Approximate values from a learned model (not calculations).

Formula & Space group & Method & Result \\
\hline
Ti$_{2}$Sn$_{9}$Zn & No. 123 & ML-r²SCAN & reflectance (dip in reflectance) 66 % \\
Sc2IrAl8 & P4/mmm & ML-r²SCAN & reflectance (450 nm) 55 % \\